Surrogate-model predictions

{"compound": "interface between Zn(0001) and PtCoO2(11−20) (delafossite structure)", "method": "ML-estimated r2SCAN+rVV10", "remark": "this method has passed no lab check, and failed one on pairs that react", "ideal work of separation (W_sep) [J/m²]": 2.2}
{"compound": "film of Fm-3m YB12(100) on Pm-3m PdCu3(100)", "method": "ML-estimated r2SCAN+rVV10", "separation work [J/m²]": 3.54}
{"compound": "P-3m1 PtSe2(0001) on Pm-3n Cr3Si(111)", "method": "ML-estimated r2SCAN+rVV10", "separation work [J/m²]": 2.5}
{"compound": "film of Pnnm CrB4(100) on P-62m TaN(10-10)", "method": "ML-estimated r2SCAN+rVV10", "separation work [J/m²]": 6.74}
{"compound": "film of Pm-3m K3AuO(110) on I222 Ag2BaSnSe4(001)", "method": "ML-estimated r2SCAN+rVV10", "separation work [J/m²]": 0.37}
{"compound": "film of Pmmn TaNi3(001) on P4/mbm Hf3Ge2(111)", "method": "ML-estimated r2SCAN+rVV10", "separation work [J/m²]": 4.09}
{"compound": "film of R-3c LaAlO3(01-12) on P4/nmm TmOI(001)", "method": "ML-estimated r2SCAN+rVV10", "separation work [J/m²]": 0.42}
{"compound": "Pm-3m YbIn(110) on Fd-3m C(110)", "method": "ML-estimated r2SCAN+rVV10", "remark": "this method failed a lab check: work of separation", "separation work [J/m²]": 2.89}
{"compound": "film of Fm-3m Au(110) on Fm-3m Cu(110)", "method": "ML-estimated r2SCAN+rVV10", "separation work [J/m²]": 2.82}
{"compound": "film of I4/mcm Zr2Si(001) on P6_3/mmc TiSe(10-10)", "method": "ML-estimated r2SCAN+rVV10", "separation work [J/m²]": 2.81}
{"compound": "interface between Ca(001) and Sc-terminated ScB2(0001) (aluminium diboride structure)", "method": "ML-estimated r2SCAN+rVV10", "remark": "this method has passed no lab check, and failed one on pairs that react", "ideal work of separation (W_sep) [J/m²]": 1.5}
{"compound": "P-6m2 NbN(10-10) on P4/mmm MnPt(101)", "method": "ML-estimated r2SCAN+rVV10", "separation work [J/m²]": 2.49}
{"compound": "film of Cmcm TiSi2(001) on P-6m2 WC(10-10)", "method": "ML-estimated r2SCAN+rVV10", "separation work [J/m²]": 3.85}
{"compound": "P63/mmc Sr(0001) on Pnma Sr2Sn(100)", "method": "ML-estimated r2SCAN+rVV10", "remark": "this method failed a lab check: work of separation", "separation work [J/m²]": 0.65}
{"compound": "Pm-3m NbIr3(111) on P63/mmc Na3P(0001)", "method": "ML-estimated r2SCAN+rVV10", "remark": "this method failed a lab check: work of separation", "separation work [J/m²]": 1.78}
{"compound": "film of P4/nmm ZrSiS(001) on P4/nmm LaOF(100)", "method": "ML-estimated r2SCAN+rVV10", "remark": "this method failed a lab check: work of separation", "separation work [J/m²]": 0.52}
{"compound": "film of P6_3/mmc Ti2GaC(0001) on Cmcm V2B3(010)", "method": "ML-estimated r2SCAN+rVV10", "separation work [J/m²]": 4.47}
{"compound": "film of P-3m1 La2O2S(01-11) on R-3m NaTmS2(10-14)", "method": "ML-estimated r2SCAN+rVV10", "separation work [J/m²]": 1.06}
{"compound": "film of Pm-3m HfIr3(111) on P6_3/mmc Ti2InN(0001)", "method": "ML-estimated r2SCAN+rVV10", "separation work [J/m²]": 5.82}
{"compound": "film of I-43d Y2C3(100) on P-3m1 La2O2Se(01-11)", "method": "ML-estimated r2SCAN+rVV10", "remark": "this method failed a lab check: work of separation", "separation work [J/m²]": 1}
{"compound": "film of P6/mmm SrPd5(10-10) on Fd-3m TiW(111) [bcc (111)]", "method": "ML-estimated r2SCAN+rVV10", "separation work [J/m²]": 5.4}
{"compound": "I4/mmm TiAl3(001) on P213 CoSi(100)", "method": "ML-estimated r2SCAN+rVV10", "separation work [J/m²]": 3.57}
{"compound": "Pnma Fe3C(010) on P4/mmm MnIr(101)", "method": "ML-estimated r2SCAN+rVV10", "separation work [J/m²]": 4.35}
{"compound": "film of Fm-3m NiSi2(110) on Fm-3m Mg2Sn(110)", "method": "ML-estimated r2SCAN+rVV10", "remark": "this method failed a lab check: work of separation", "separation work [J/m²]": 1.43}
{"compound": "film of Pbcn Mo2C(010) on P6/mmm SrAg5(11-21)", "method": "ML-estimated r2SCAN+rVV10", "separation work [J/m²]": 2.6}
{"compound": "film of Imm2 Cu2GeTe3(121) on P6/mmm YSi2(10-11)", "method": "ML-estimated r2SCAN+rVV10", "separation work [J/m²]": 0.95}
{"compound": "film of P4/mmm CuAu(001) on R-3m AgScO2(01-12)", "method": "ML-estimated r2SCAN+rVV10", "remark": "this method failed a lab check: work of separation", "separation work [J/m²]": 1.73}
{"compound": "Pm-3m YbHg(110) on F-43m ZnS(110)", "method": "ML-estimated r2SCAN+rVV10", "remark": "this method failed a lab check: work of separation", "separation work [J/m²]": 1.53}
{"compound": "film of P6_3/mmc Ti3Al(10-10) on I4/mcm Pt3Ge(211)", "method": "ML-estimated r2SCAN+rVV10", "separation work [J/m²]": 5.34}
{"compound": "interface between Sc(0001) and TiN(001) (rock salt structure)", "method": "ML-estimated r2SCAN+rVV10", "remark": "this method has passed no lab check, and failed one on pairs that react", "ideal work of separation (W_sep) [J/m²]": 2.58}
{"compound": "film of Fdd2 Y3Ge5(001) on Fm-3m YP(100)", "method": "ML-estimated r2SCAN+rVV10", "separation work [J/m²]": 1.08}
{"compound": "film of Pm-3m MgAu(111) on Pm-3m AuZn(110)", "method": "ML-estimated r2SCAN+rVV10", "separation work [J/m²]": 2}